Estimated by a model fitted to DFT

Calculations on vanadium (V, which isn't a vacancy) on Si's site next to vanadium (V, which isn't a vacancy) on Si's site in 4H-SiC (P63mc) with ML-HSE06 hybrid DFT yield an association energy for (vanadium_{Si}–vanadium_{Si})^0 from vanadium_{Si}^0 + vanadium_{Si}^0 (energy released on pairing) of 0.48 eV.
With ML-predicted HSE06, we obtain for a F atom occupying an O site next to an extra, interstitial Mn atom in monoclinic Ga2O3 (remark: shallow levels aren't counted) a +4/+3 thermodynamic level below the CBM of 3.18 eV.
With ML-estimated HSE06, we obtain for Be on Zn's site next to Mo on Zn's site in wurtzite ZnO (P63mc) an energy gain upon Be_Zn(0) + Mo_Zn(+2) → Be_Zn–Mo_Zn(+2) of 0.14 eV.
Calculations on the Ag_Si-Sc_Si complex in beta-Si3N4 with estimated HSE06 yield an energy released by the reaction Ag_Si(-3) + Sc_Si(-1) → Ag_Si–Sc_Si(-4) of -1.44 eV.
Calculations on sodium substituting for hafnium paired with niobium on the hafnium site in monoclinic HfO2 with estimated HSE06 (remark: shallow levels aren't counted) yield a -3/-4 level below the conduction band minimum of 0.38 eV.
Calculations on P at a Si site beside F replacing a Si atom in zinc-blende SiGe (an ordered alloy) with ML-HSE06 yield a fixed-charge binding energy (q = 0) of 0.8 eV.
With surrogate HSE06, we obtain for a complex of substitutional Ca on the Ga site and O at a site normally held by As at nearest-neighbour separation in zinc-blende GaAs a E_B (neutral) of 2.61 eV.
With ML-HSE06, we obtain for N substituting for P beside Hf replacing a Ga atom in zinc-blende GaP (remark: shallow levels aren't counted) a +1/0 thermodynamic level (from VBM) of 2.06 eV.
With surrogate HSE06, we obtain for the nearest-neighbour pair of an interstitial Na atom and F at a site normally held by P in zinc-blende InP (F-43m) a complex binding energy, F_P(+2) + Na_i(+1) → F_P–Na_i(+3) of -0.48 eV.
Calculations on an extra Na atom between lattice sites paired with the Zn_Si substitutional defect at nearest-neighbour distance in silicon with estimated HSE06 (remark: shallow levels aren't counted) yield a 0/-1 charge-state transition energy above the VBM of 0.26 eV.
Calculations on P on Y's site next to Zn on Y's site in C-type Y2O3 with surrogate HSE06 yield a binding energy for all-neutral constituents of 2.98 eV.
With surrogate r2SCAN, we obtain for Zr_i, q = +2 in zinc-blende AlAs a rate-limiting migration barrier of 1.75 eV.
With ML-estimated HSE06, we obtain for the Ca_Ga substitutional defect as a nearest neighbour of the Ba-on-Ga substitution in wurtzite GaN (P63mc) a neutral complex dissociation energy of 0.88 eV.
Calculations on substitutional lanthanum on the germanium sublattice paired with manganese at a germanium site in rutile GeO2 with ML-estimated HSE06 yield a binding energy of the pair in charge state -1 of 0.35 eV.
With estimated HSE06, we obtain for sulfur on the oxygen site paired with a sodium atom at an interstitial site in bixbyite In2O3 (remark: shallow levels aren't counted) a (+5/+3) level measured from the valence band maximum of 0.51 eV.
Calculations on a nearest-neighbor pair of Sr substituting for Zr and In at a Zr site in baddeleyite (ZrO2) with ML-HSE06 yield a binding energy of the neutral pair of 0.85 eV.
Calculations on As on B's site next to Cu on B's site in c-BN with ML-HSE06 yield an energy gain upon As_B(+1) + Cu_B(-2) → As_B–Cu_B(-1) of 1.78 eV.
Calculations on Li on the Al sublattice with Si substituting for Al as its nearest neighbour in alpha-Al2O3 with ML-predicted HSE06 yield a neutral binding energy of 7.26 eV.
With surrogate HSE06, we obtain for a complex of Sn substituting for W and a Zr_W substitution in bulk 2H-WS2 (remark: shallow levels aren't counted) a thermodynamic -2/-3 level above the valence band of 1.26 eV.
With ML-r2SCAN, we obtain for F(O) diffusing via V(O) with charge +1 in bixbyite Sc2O3 a migration energy of 2.28 eV.
With ML-estimated HSE06, we obtain for the nearest-neighbour configuration of the Ti_Zr substitutional defect and Sc on the Hf sublattice in HfZrO4 (Pc) (an ordered alloy) a binding energy when E_F lies at the conduction band's bottom of -0.27 eV.
With ML-predicted HSE06, we obtain for carbon replacing an oxygen atom next to gallium replacing a beryllium atom in wurtzite BeO a binding energy of the pair in charge state -3 of 0.01 eV.
With estimated HSE06, we obtain for a nearest-neighbor pair of a Re_Mo substitution and magnesium in place of one molybdenum atom in bulk 2H-MoS2 a binding energy (positive if they attract) (Mg_Mo(-2) + Re_Mo(0) → Mg_Mo–Re_Mo(-2)) of 1.09 eV.
Calculations on mobile interstitial Ta, q = 0 in Y3Al5O12 (Ia-3d) (garnet) with surrogate r2SCAN yield a migration barrier of 1.12 eV.
With estimated HSE06, we obtain for mobile interstitial Pd in charge state 0 in ZnS (zinc-blende) a migration enthalpy of 0.52 eV.
Calculations on the Ta_Al-Y_Al complex in wurtzite AlN with ML-HSE06 (remark: shallow levels aren't counted) yield a depth of the +1/0 level below the CBM of 1.35 eV.
Calculations on Mg substituting for W and substitutional Ti on the W site on neighbouring sites in 2H-WSe2 with ML-HSE06 yield a binding energy for Mg_W(0) + Ti_W(0) → Mg_W–Ti_W(0) of 0.66 eV.
Calculations on Au on Ge's site next to Si on Ge's site in germanium with ML-predicted HSE06 (remark: shallow levels aren't counted) yield a 0/-1 level relative to the VBM of 0.2 eV.